Values estimated by a neural network for real and hypothetical materials (not simulated directly):

With ML-DFT-r2SCAN, we obtain for the francium platinum phosphide Fr2PtP2 (#63) a mean phonon frequency of 140 cm-1.